Estimates for ideal, clean interfaces

hcp Er(0001) on top of hexagonal HfB$_{2}$(0001)
functional: ML-estimated r²SCAN+rVV10
separation work: 4.97 J m⁻²

tetragonal BaO$_{2}$(001) on top of hexagonal ZnO(11$\bar{2}$0)
functional: ML-estimated r²SCAN+rVV10
separation work: 1.38 J m⁻²

trigonal IrGe$_{4}$(10$\bar{1}$1) on top of orthorhombic Ti$_{3}$B$_{4}$(001)
functional: ML-estimated r²SCAN+rVV10
separation work: 2.96 J m⁻²

orthorhombic LaRh(001) on top of cubic Si(111)
functional: ML-estimated r²SCAN+rVV10
remark: this method failed a lab check: work of separation
separation work: 2.71 J m⁻²

P-6m2 WC(10-10) on P42/mnm Ti2N(210)
functional: ML-estimated r²SCAN+rVV10
separation work: 5.21 J m⁻²

L10 NbIr(101) on top of tetragonal PaAs$_{2}$(001)
functional: ML-estimated r²SCAN+rVV10
separation work: 2.81 J m⁻²

hexagonal TaB$_{2}$(10$\bar{1}$2) on top of cubic Nb$_{3}$Ge(110)
functional: ML-estimated r²SCAN+rVV10
separation work: 4.57 J m⁻²

rhombohedral NiS(10$\bar{1}$1) on top of rhombohedral ZnSnF$_{6}$(01$\bar{1}$2)
functional: ML-estimated r²SCAN+rVV10
remark: this method failed a lab check: work of separation
separation work: 0.51 J m⁻²

delafossite PtCoO$_{2}$(01$\bar{1}$2) on top of cubic RuAl(110)
functional: ML-estimated r²SCAN+rVV10
separation work: 2.92 J m⁻²

cubic ScAs(100) on top of monoclinic Hf$_{2}$Te(001)
functional: ML-estimated r²SCAN+rVV10
separation work: 1.18 J m⁻²

tetragonal Hf$_{2}$Si(101) on top of β′-TaRu(101)
functional: ML-estimated r²SCAN+rVV10
separation work: 4.13 J m⁻²

α-CdP$_{2}$(100) on top of half-Heusler TmNiSb(110)
functional: ML-estimated r²SCAN+rVV10
separation work: 1.36 J m⁻²